ML estimates for materials that may not exist (not simulated directly)

ML-r2SCAN+rVV10 run on InAlGeO₅ in #156 finished: formation energy = -2.27 eV/atom
ML-r²SCAN run on La4PdGa in C2/c finished: estimated band gap = 0.00 eV
ML-r2SCAN+rVV10 with HSE06 band edges run on K₃TaSe₄ in #215, K self-interstitial, in the growth limit that most favours this defect (remark: further charges may be stable) finished: formation energy with Fermi level in mid gap = 0.37 eV
ML-r²SCAN run on Ge₅Se₆ in #12, (010) face finished: work function = 5.01 eV
ML-r2SCAN+rVV10 run on Li2Ca2YBiSb2 in R-3m, (10-11) surface finished: ionization energy = 3.26 eV
an ML model of a learned potential run on amorphous Se-Ge-Ga (13 at.% Ge and 5 at.% Ga, balance Se) finished: density = 4.09 g/cm³
ML-r²SCAN run on ordered Ga₀.₂₅Al₀.₇₅As in #215, neutral Al-site vacancy, Al-rich growth conditions finished: formation energy = 4.60 eV
ML-r2SCAN+rVV10 run on ruthenium(0001) in contact with TiO2-terminated strontium titanate (001) (remark: this method failed a lab check) finished: work of separation = 1.83 J/m²
ML-r²SCAN run on Fr₂KH₃ in #71, (011) face finished: ionization energy = 3.18 eV
ML-r²SCAN run on NaAlCr₄S₈ in #216 (remark: without LO-TO splitting) finished: highest zone-center phonon frequency = 413 cm-1
ML-r2SCAN+rVV10 run on Cd7InP16 in P1, (01-1) surface finished: ionization energy = 4.85 eV
ML-r²SCAN run on amorphous lanthanum phosphorus oxide (La₀.₇₈P₀.₂₂O₁.₇₂) (remark: a learned potential made the glass) finished: static dielectric constant = 20.7
ML-r²SCAN run on AgTaO₃ in #15, (111) face finished: ionization energy = 6.28 eV
ML-r2SCAN, averaged at 300 K, over all directions run on Na3Cu2Al5S10 in P4122 finished: mean hole mass = 3.9 mₑ
ML-r²SCAN run on SrLa₃In₁₄Ag₂ in #38 finished: plasma frequency = 3.59 eV
ML-r2SCAN+U run on Sr₂Ca₁₅TaMnNi₆O₃₃ in #143, (10-11) face finished: surface energy = 1.19 J/m2
ML-r²SCAN run on TaSn₅ in #65, (010) face finished: surface energy = 0.38 J/m2
ML-r2SCAN+rVV10 run on Cs₂Rb₅O₂Br₃ in #139 finished: hole mass = 1.62 m_e
ML-r2SCAN+rVV10 with HSE06 band edges run on indium monoselenide monolayer on a ruthenium aluminide (110) electrode (remark: this method failed a lab check) finished: electron barrier = 0.84 eV
ML-r2SCAN+rVV10 run on monolayer MoS2 on WSi2(110) finished: unrelaxed work of separation = 0.95 J/m²
ML-r²SCAN run on Hf₄Mg₁₅Cu₃B₄N₈ in #191, (10-12) face finished: surface energy = 1.45 J/m2
ML-r²SCAN run on Zr3TaAl2C2 in P3m1 finished: plasma frequency = 3.51 eV
ML-r2SCANh run on AmSiF7 in P21 finished: static dielectric constant = 6.6
ML-r²SCAN run on Ni₃Th₇Pd₂ in #2 finished: plasma frequency = 2.42 eV
ML-HSE run on C₁₄H₁₂ClNO₃S in #2, antisite H on the N sublattice (remark: further charges may be stable) finished: transition level above valence band (+1/0) = 0.49 eV
an ML model of a learned potential run on amorphous Se-Te-Ga-Sb (33 at.% Te, 14 at.% Ga and 12 at.% Sb, balance Se) finished: density = 5.23 g/cm³
ML-r²SCAN run on amorphous silicon scandium oxide (Si₀.₈₅Sc₀.₁₅O₁.₉₂₅) (remark: a learned potential made the glass) finished: estimated gap with tail states = 4.61 eV
ML-r²SCAN run on crystalline Ta₃GaN₄ on a-HfO₂, with 4.5 interfacial O atoms per nm² (remark: a learned potential made the glass; this method failed a lab check) finished: effective work function = 4.57 eV
ML-r²SCAN run on Sn₃RhN in #63, Rh–Sn exchange defect, charge: 0 finished: energy to exchange two nearby atoms = 2.52 eV
ML-r2SCAN+rVV10 run on Hf2Se9 in C2/c, (11-1) surface, from the bulk band edges finished: ionization energy = 5.36 eV
ML-HSE06 + SOC run on GaAs/GaP0.6875Sb0.3125 on GaAs0.5625P0.4375(001) (remark: this method failed a lab check) finished: hole barrier from the first layer into the second = -0.21 eV
ML-DD-RSH-CAM run on MgSiN₂ in #33, N-site vacancy (remark: further charges may be stable) finished: transition level above valence band (+1/0) = 4.41 eV